Output of a DFT surrogate (not calculations)

Calculations on a (10-14) slab of rhombohedral AgNTi2 (R-3m) with ML-BEEF-vdW, on RPBE's structures yield a BEEF-vdW adsorption energy of CO of -1.99 eV.

With ML-RPBE, we obtain for a (010) slab of triclinic MgPtSn2 (P1) a ΔE_ads(CH3) at the RPBE level of 0.72 eV.

With ML-r2SCAN, we obtain for the (111) surface of Sr4LaIn5 (P4/mmm) a hydrogen adsorption energy calculated with the r²SCAN functional of -0.49 eV.

With an ML model of the study of adsorption in HSE06+D4 (starting from r²SCAN's structures), we obtain for the (211) surface of TiFeCo6 (P4/mmm) a ΔE_ads(OH) at the HSE06-D4 level of -1.45 eV.

Calculations on a (010) slab of orthorhombic Ba6IrPd2 (Pnnm) with an ML model of the study of adsorption in HSE06 (starting from r²SCAN's structures) yield a HSE06-calculated hydrogen adsorption energy ΔE_H of -0.60 eV.

With ML-RPBE, we obtain for a (110) slab of tetragonal Ir9Si4Y (I4/mcm) a ΔE_ads(OH) at the RPBE level of -0.74 eV.

Calculations on the (010) surface of MnSi2Bi3 (Cmmm) with ML-r2SCAN yield an oxygen adsorption energy calculated with the r²SCAN functional of 0.22 eV.

With ML-RPBE, we obtain for a (013) slab of orthorhombic FeRu4Sm2Th (Amm2) a RPBE ΔE_ads(*N) of -1.35 eV.

With ML-RPBE, we obtain for a (11-1) slab of monoclinic AlCo2La2 (C2/c) a RPBE ΔE_ads(*N) of -1.41 eV.

With ML-RPBE, we obtain for a (10-1) slab of monoclinic Pd5PtSi2Sn (Pm) a RPBE ΔE_ads(*O) of 0.44 eV.

With an ML model of the study of adsorption in HSE06+D4 (starting from r²SCAN's structures), we obtain for a (001) slab of monoclinic Al2Rh (C2/m) an E_ads(H) from HSE06+D4 of -0.55 eV.

Calculations on a (310) slab of tetragonal Cu4Si2Sr (I4/mcm) with ML-RPBE yield a ΔE_ads(OOH) at the RPBE level of 2.32 eV.